Estimates, from a fitted model

compound | ML-estimated band gap [eV]
Sn2Bi2SO4 = 1.76
Ca4NdBi3O10 = 3.27
Co0.98Mg0.02TiO3 = 2.28
Cu0.6Be0.4O = 1.92
Nd2SnS2.5Te2.5 = 0.77
Pr3WS6Cl3 = 2.06
Tl0.37Ga1.63S2.8 = 3.07
EuCuFeSe3 = 0.98